Surrogate-model predictions

## Si-I, Ag substituting for Si next to Ga at a Si site
surrogate HSE06 results
remark: shallow levels aren't counted
depth of the +1/0 level below the CBM: 1.02 eV

## β-Ga2O3, Ga at an interstitial site immediately neighbouring Ti on the Ga sublattice
ML-HSE06 results
remark: shallow levels aren't counted
transition level below conduction band (+4/+3): 1.98 eV

## α-Al2O3, single C atom replacing Al directly beside W on the Al sublattice
estimated HSE06 results
remark: shallow levels aren't counted
E_C − ε(+2/+1): 4.22 eV

## diamond, single C vacancy immediately neighbouring Ge substituting for C
estimated HSE06 results
remark: shallow levels aren't counted
depth of the -1/-2 level below the CBM: 2.26 eV

## zinc-blende GaP, La substituting for Ga paired with Mo in place of one Ga atom
ML-predicted HSE06 results
remark: shallow levels aren't counted
+2/+1 thermodynamic level below the CBM: 1.9 eV

## diamond-cubic Ge, nearest-neighbor pair of phosphorus at a germanium site and fluorine on the germanium site
ML-predicted HSE06 results
remark: shallow levels aren't counted
CBM-referenced depth of ε(-1/-2): 0.03 eV

## monoclinic ZrO2 (space group P21/c), nearest-neighbour configuration of the V_Zr defect and the C_O substitutional defect
ML-HSE06 results
remark: shallow levels aren't counted
-2/-6 thermodynamic level below the CBM: 0.95 eV